ML estimates for materials that may not exist (not simulated directly)

When a Cu2AlH2(103) slab in #139 is calculated with ML-r2SCAN, the work function φ is 4.5 eV.